Crystal	Space group	Method	Remark	Result
ScHfZn₃	No. 63	ML-r2SCAN meta-GGA	-	daylight through a 10 nm film 40.0 %
InSe(0001) (P6₃/mmc)/Dy₂O₃(110) (Ia3̄) heterointerface	-	ML-r2SCAN+rVV10 with HSE06 band edges	4f levels left out	conduction offset (film less substrate) -4.02 eV